Properties predicted by machine learning for known or invented materials (not first-principles results)

With ML-r2SCAN+U, we obtain for Mo$_{2}$Co$_{2}$LaBa$_{3}$O$_{12}$ (Pm, #6) a valence-band hole effective mass of 4.8 m₀.
Calculations on NiGe on ZnO(10-10) with ML-r2SCAN with HSE06 band edges (remark: this method failed a lab check) yield an electron Schottky barrier of 0.04 eV.
With ML-r2SCAN+D4, we obtain for the (10$\bar{1}$2) face of Y$_{5}$Pt$_{3}$Se (P31m, #157) a specific surface energy of 1.05 J/m^2.
With ML-r²SCAN, we obtain for AuNiDy$_{3}$ (C2/m, #12) (remark: 4f levels left out) a predicted band gap of 0.00 eV.